{"formula": "Cu6Ga2La3Pt", "sg": "R-3m", "xc": "ML-DFT-r2SCAN", "Q_LSP (−ε′/ε″) at 633 nm": 0.30}
{"formula": "AlMg9Sb4Zn7", "sg": "Cm", "xc": "ML-r²SCAN+rVV10", "Q_LSP (−ε′/ε″) at 633 nm": 0.07}
{"formula": "In5Pt", "sg": "I4/mcm", "xc": "ML-DFT-r2SCAN", "Q_LSP (−ε′/ε″) at 633 nm": 0.43}
{"formula": "Rh2VY4", "sg": "R-3m", "xc": "ML-DFT-r2SCAN", "Q_LSP (−ε′/ε″) at 633 nm": 0.12}
{"formula": "Ga9Mg7V2Y6", "sg": "P4/mmm", "xc": "ML-DFT-r2SCAN", "Q_LSP (−ε′/ε″) at 633 nm": 0.10}
{"formula": "AsGe2Ti6", "sg": "P-62m", "xc": "ML-DFT-r2SCAN", "Q_LSP (−ε′/ε″) at 633 nm": 0.32}
{"formula": "CuSc4SiZn2", "sg": "R-3m", "xc": "ML-DFT-r2SCAN", "Q_LSP (−ε′/ε″) at 633 nm": 0.00}
{"formula": "YPd4Ni", "sg": "C2/m", "xc": "ML-DFT-r2SCAN", "Q_LSP (−ε′/ε″) at 633 nm": 0.21}
{"formula": "MnCoIrPt", "sg": "P3", "xc": "ML-DFT-r2SCAN", "Q_LSP (−ε′/ε″) at 633 nm": 0.08}
{"formula": "YNi6Hf2", "sg": "P4/mmm", "xc": "ML-DFT-r2SCAN", "Q_LSP (−ε′/ε″) at 633 nm": 0.10}
{"formula": "CuGePd2", "sg": "Fm-3m", "xc": "ML-DFT-r2SCAN", "Q_LSP (−ε′/ε″) at 633 nm": 0.70}
{"formula": "Ag2BiGa3Ni4", "sg": "P-4m2", "xc": "ML-DFT-r2SCAN", "Q_LSP (−ε′/ε″) at 633 nm": 0.39}